A fitted model's guesses for known or invented materials (not first-principles results):

With ML-r2SCAN+rVV10, we obtain for the (100) surface of lithium technetium oxide LiTcO₄ [#141] a specific surface energy of 0.27 J/m^2.
With ML-r2SCAN+rVV10, we obtain for Rh(001) on top of CaMoO₄(001) (scheelite structure) (remark: this method failed a lab check) a reversible work per unit area to separate the interface into two free surfaces of 1.15 J/m^2.
With ML-r2SCAN+rVV10 with HSE06 band edges, we obtain for Re(0001) on top of SnO₂(110) (rutile structure) an n-type barrier height of -0.14 eV.
With ML-r2SCAN+rVV10, we obtain for monolayer ZrS3 on Os(0001) an unrelaxed interfacial cleavage energy of 2.80 J/m^2.
Calculations on K3Pb2US6 [C2/m] with ML-r2SCAN+rVV10 (remark: without LO-TO splitting) yield a top zone-centre optical mode of 298 cm⁻¹.
Calculations on a TiAl₃ contact to GaN(000-1) with ML-r2SCAN with HSE06 band edges (remark: this method failed a lab check) yield an n-type barrier height of 0.44 eV.
With ML-r2SCAN meta-GGA, we obtain for the (311) surface of nickel aluminum silicide NiAlSi [#216] a ΔE_O* (r2SCAN) of -1.28 eV.
Calculations on a-Bi₂₃.₉Si₁₇.₃O₃₅.₉N₂₃ with ML-r2SCAN meta-GGA (remark: a learned potential made the glass) yield a static dielectric constant of 19.1.
With ML-r2SCAN meta-GGA, we obtain for Na2HgGeO4 [Pmn21] an isotopically pure average lattice thermal conductivity at room temperature (r2SCAN, BTE) of 2.09 W/m·K.
With ML-r2SCAN meta-GGA, we obtain for a neutral missing tin atom (v_{Sn}) in intermetallic CaPt₂InSn [#11] (under tin-rich conditions) a defect formation energy of 2.03 eV.
With ML-r2SCAN meta-GGA, we obtain for intermetallic Ti₅UPd₄ [#123] a plasma energy ħω_p of 3.47 eV.
Calculations on PdCrF5 [P63/mmc] with ML-r2SCAN meta-GGA yield an estimated band gap of 1.07 eV.